Values estimated by a neural network for real and hypothetical materials (not first-principles results)

With ML-r2SCAN + spin-orbit coupling, we obtain for K$_3$NaAg$_2$P$_2$ (Pm) a spin splitting of the conduction band of 0.0 meV.

With ML-r2SCAN + spin-orbit coupling, we obtain for Ba$_4$Zn$_7$HgSe$_{12}$ (R3m) a spin splitting of the conduction band of 0.0 meV.

Calculations on C$_{28}$H$_{20}$Br$_6$N$_4$ (P$\bar{1}$) with ML-r2SCAN + spin-orbit coupling yield a spin splitting of the conduction band of 0.0 meV.

With ML-r2SCAN + spin-orbit coupling, we obtain for Na$_2$Be$_2$Si$_2$O$_7$ (Pnn2) a spin splitting of the conduction band of 0.0 meV.

Calculations on Cd$_2$ZnO$_3$ (Immm) with ML-r2SCAN + spin-orbit coupling yield a spin splitting of the conduction band of 0.0 meV.

Calculations on Ca4Mg4TaAs7O28 (P212121) with ML-r2SCAN + spin-orbit coupling yield a spin splitting of the conduction band of 0.0 meV.

Calculations on WScO$_2$ (R$\bar{3}$m) with ML-r2SCAN + spin-orbit coupling yield a spin splitting of the conduction band of 0.0 meV.

Calculations on C$_4$H$_8$ClLiO$_2$ (P2$_1$2$_1$2$_1$) with ML-r2SCAN + spin-orbit coupling yield a spin splitting of the conduction band of 0.0 meV.

With ML-r2SCAN + spin-orbit coupling, we obtain for SnWO4 (P21/m) a spin splitting of the conduction band of 0.0 meV.

Calculations on C$_{12}$Li$_{13}$N$_3$O$_5$ (P$\bar{1}$) with ML-r2SCAN + spin-orbit coupling yield a spin splitting of the conduction band of 0.0 meV.

With ML-r2SCAN + spin-orbit coupling, we obtain for NaAl$_4$I$_5$ (C2/m) a spin splitting of the conduction band of 0.0 meV.

With ML-r2SCAN + spin-orbit coupling, we obtain for Ca2ZnSb2 (Cmc21) a spin splitting of the conduction band of 0.4 meV.

With ML-r2SCAN + spin-orbit coupling, we obtain for LiTlSe$_2$ (I$\bar{4}$2d) a spin splitting of the conduction band of 0.0 meV.

Calculations on Ca$_2$Ge$_3$O$_8$ (R$\bar{3}$m) with ML-r2SCAN + spin-orbit coupling yield a spin splitting of the conduction band of 0.0 meV.

Calculations on Pb$_4$O$_2$SCl$_2$ (Cm) with ML-r2SCAN + spin-orbit coupling yield a spin splitting of the conduction band of 57.4 meV.

With ML-r2SCAN + spin-orbit coupling, we obtain for C14F18MgO (C2/c) a spin splitting of the conduction band of 0.0 meV.

Calculations on MgZrN$_2$ (I4$_1$/amd) with ML-r2SCAN + spin-orbit coupling yield a spin splitting of the conduction band of 0.0 meV.

With ML-r2SCAN + spin-orbit coupling, we obtain for Rb$_3$GeAsF$_{12}$ (Pm) a spin splitting of the conduction band of 0.0 meV.

Calculations on BaAlH$_4$I (C2/m) with ML-r2SCAN + spin-orbit coupling yield a spin splitting of the conduction band of 0.0 meV.

Calculations on NaTl(TeO$_4$)$_2$ (C2/m) with ML-r2SCAN + spin-orbit coupling yield a spin splitting of the conduction band of 0.0 meV.

Calculations on HgZnS$_2$ (I$\bar{4}$2d) with ML-r2SCAN + spin-orbit coupling yield a spin splitting of the conduction band of 0.0 meV.

With ML-r2SCAN + spin-orbit coupling, we obtain for Rb₂ThBr₅Cl (I4mm) a spin splitting of the conduction band of 0.6 meV.

With ML-r2SCAN + spin-orbit coupling, we obtain for LuCd$_2$SbO$_6$ (R3) a spin splitting of the conduction band of 0.0 meV.

Calculations on Mg$_3$TeO$_6$ (P2) with ML-r2SCAN + spin-orbit coupling yield a spin splitting of the conduction band of 0.0 meV.

Calculations on CsTaOBr₄ (C2) with ML-r2SCAN + spin-orbit coupling yield a spin splitting of the conduction band of 8.7 meV.

With ML-r2SCAN + spin-orbit coupling, we obtain for KAl$_3$(SeO$_4$)$_2$(OH)$_6$ (R$\bar{3}$m) a spin splitting of the conduction band of 0.0 meV.

With ML-r2SCAN + spin-orbit coupling, we obtain for Sr$_2$TaO$_3$N (Immm) a spin splitting of the conduction band of 0.0 meV.

Calculations on Ca3Hf2O7 (I4/mmm) with ML-r2SCAN + spin-orbit coupling yield a spin splitting of the conduction band of 0.0 meV.

Calculations on MgSc$_2$SeS$_3$ (P1) with ML-r2SCAN + spin-orbit coupling yield a spin splitting of the conduction band of 0.0 meV.

Calculations on PaSb$_2$Se$_2$Cl$_{12}$ (P4/n) with ML-r2SCAN + spin-orbit coupling yield a spin splitting of the conduction band of 0.0 meV.

Calculations on K$_2$Zn$_{10}$SiAs$_4$P$_{10}$ (C222$_1$) with ML-r2SCAN + spin-orbit coupling yield a spin splitting of the conduction band of 0.1 meV.

Calculations on Cd₂RuCl₆ (C2/m) with ML-r2SCAN + spin-orbit coupling yield a spin splitting of the conduction band of 0.0 meV.